Properties predicted by machine learning for possibly hypothetical materials

At the ML-HSE06 + SOC level, the ZnO/In<sub>0.1875</sub>Al<sub>0.0625</sub>Ga<sub>0.75</sub>N heterojunction, (0001) orientation, at the in-plane lattice constant of In<sub>0.25</sub>Ga<sub>0.75</sub>N (remark: this method failed a lab check) shows a conduction band offset E<sub>c</sub>(In<sub>0.1875</sub>Al<sub>0.0625</sub>Ga<sub>0.75</sub>N) − E<sub>c</sub>(ZnO) of -0.08 eV.
According to ML-r2SCAN, H10C12N3ClO4 in P-1 has an electronic contribution to the dielectric constant from r2SCAN of 3.13.
At the ML-r2SCAN level, a dilute Ta solute in Mn in P4132 shows a ΔH<sub>sol</sub> (elemental solute reference) of 0.11 eV.
According to ML-r2SCAN+rVV10 with HSE06 band edges, Sb on the Te site in BaAgTeF in P4/nmm (remark: further charges may be stable) has an acceptor level (0/-) above E<sub>v</sub> of 0.75 eV.
At the ML-r2SCAN level, Nd(SAg)S in P2<sub>1</sub>/m shows a shear modulus of 27.1 GPa.
At the ML-HSE06 + SOC level, Si0.125Ge0.875/Si0.65625Ge0.34375 on Si(001) (remark: this method failed a lab check) shows a conduction band offset E<sub>c</sub>(Si<sub>0.65625</sub>Ge<sub>0.34375</sub>) − E<sub>c</sub>(Si<sub>0.125</sub>Ge<sub>0.875</sub>) of -0.22 eV.
According to ML-G0W0 with spin-orbit coupling, LiCu<sub>3</sub>Mo<sub>2</sub>Se<sub>8</sub> (lithium copper molybdenum selenide) in C2/c has an estimated band gap of 1.57 eV.
According to ML-r2SCAN, CoPtS<sub>4</sub> (cobalt platinum sulfide) in P4/mmm has a ρ(300 K) of 38.6 micro-ohm cm.
At the ML-r2SCAN+U level, the (010) surface plane of Sr<sub>2</sub>FeGaO<sub>5</sub> (strontium iron gallium oxide) in Cmc2<sub>1</sub> shows an ionization potential of 5.17 eV.
At the ML-r2SCAN+U level, CaFe<sub>2</sub>Ta<sub>2</sub>(PO<sub>4</sub>)<sub>6</sub>(0001) surface in R-3 shows an ionization potential of 7.80 eV.
At the ML-r2SCAN+rVV10 level, amorphous Ta-Hf-Si-O (cation ratio Ta:Hf:Si = 65:23:12) (remark: a learned potential made the glass) shows an E of 95 GPa.
At the ML-r2SCAN with HSE06 band edges level, the GaSb(110)–PtZn interface (remark: this method failed a lab check) shows an n-type SBH of 0.31 eV.
According to ML-r2SCAN on a learned potential's paths, Ge migration by the vacancy mechanism in ScGe2 in Cmcm (path: the easiest) has a barrier height for migration of 0.35 eV.
According to ML-r2SCAN+rVV10, In(101) deposited on Zr-terminated Zr<sub>2</sub>SnC(0001) (211 MAX type) (remark: this method failed a lab check) has an interface separation energy of 3.03 J m-2.
According to ML-HSE06, Al on the Ge site in ordered Ge<sub>0.25</sub>Si<sub>0.75</sub>O<sub>2</sub> in P3<sub>2</sub>21 (remark: further charges may be stable) has an acceptor level (0/-) above E<sub>v</sub> of 1.42 eV.
At the ML-r2SCAN level, Co and Ca on each other's sites in Ca3Co in Pnma (charge: 0) shows an E<sub>f</sub> (close antisite pair) of 2.29 eV.
At the ML-r2SCAN+rVV10 level, the (-111) surface of Nb2F13 in P-1 shows an ionization potential of 9.64 eV.
At the ML-r2SCAN+rVV10 with HSE06 band edges level, single-layer ZrS<sub>3</sub>/TiC(100) (remark: this method failed a lab check) shows an n-type SBH of 0.10 eV.
According to ML-r2SCAN+rVV10 with HSE06 band edges, single-layer WSi<sub>2</sub>N<sub>4</sub>/VTe<sub>2</sub> (remark: this method failed a lab check) has an n-type SBH of 1.78 eV.
At the ML model of a dielectric-dependent hybrid + SOC level, the β-Ga<sub>2</sub>O<sub>3</sub>/β-Al<sub>1.25</sub>In<sub>0.5</sub>Ga<sub>0.25</sub>O<sub>3</sub> heterojunction, (−201) orientation, at the in-plane lattice constant of β-Al<sub>1.5</sub>In<sub>0.25</sub>Ga<sub>0.25</sub>O<sub>3</sub> (remark: this method failed a lab check) shows a conduction band offset E<sub>c</sub>(β-Al<sub>1.25</sub>In<sub>0.5</sub>Ga<sub>0.25</sub>O<sub>3</sub>) − E<sub>c</sub>(β-Ga<sub>2</sub>O<sub>3</sub>) of 0.59 eV.
At the ML-r2SCAN level, Sr<sub>3</sub>GaP<sub>3</sub> (strontium gallium phosphide) in Pnma shows a conduction-band effective mass of 0.40 mₑ.
According to ML-r2SCAN+rVV10 with HSE06 band edges, Pnnm CuSe<sub>2</sub>(010)/I4/mmm Ca<sub>4</sub>Bi<sub>2</sub>O(001), lattice match 2 (remark: this method failed a lab check) has an n-type SBH of 1.35 eV.
At the ML-r2SCAN level, amorphous Si60Ti21P14Zr5 oxide (remark: a learned potential made the glass) shows a static dielectric constant ε<sub>0</sub> of 5.93.
According to ML-r2SCAN with HSE06 band edges, RhGe on O-terminated diamond(110) (remark: this method failed a lab check) has an n-type SBH of 3.81 eV.
At the ML-r2SCAN level, intermetallic Ag<sub>3</sub>FeGa in P2<sub>1</sub>/m shows a ρ(300 K) of 16.7 micro-ohm cm.
At the ML-HSE06 with spin-orbit coupling where it matters, over all directions level, GaAs<sub>3</sub>N<sub>6</sub> in Cmc2<sub>1</sub> shows a conduction-band effective mass of 0.50 mₑ.
According to ML-r2SCAN, BaMgS<sub>2</sub> (barium magnesium sulfide) in Fdd2 has a conduction-band effective mass of 0.58 mₑ.
At the ML-r2SCAN+U level, BiPtSnO6 in P42nm shows a plasma frequency of 1.64 eV.
According to ML-HSE06 + SOC, the In<sub>0.0625</sub>Al<sub>0.5</sub>Ga<sub>0.4375</sub>As<sub>0.875</sub>P<sub>0.125</sub>/GaAs heterojunction, (001) orientation, at the in-plane lattice constant of InP (remark: this method failed a lab check) has a valence band offset E<sub>v</sub>(In<sub>0.0625</sub>Al<sub>0.5</sub>Ga<sub>0.4375</sub>As<sub>0.875</sub>P<sub>0.125</sub>) − E<sub>v</sub>(GaAs) of -0.32 eV.
At the ML-r2SCAN level, intermetallic Nb<sub>2</sub>Al<sub>5</sub> in P4/mbm shows a bulk modulus of 131 GPa.
At the ML-r2SCAN+rVV10 level, amorphous SiC<sub>3.167</sub> (2.462 g/cc) (remark: a learned potential made the glass) shows a formation energy per atom of 0.53 eV atom⁻¹.
According to ML-r2SCAN, Cs<sub>2</sub>NaAs<sub>7</sub> (cesium sodium arsenide) in P2<sub>1</sub>/c has a shear modulus of 5.6 GPa.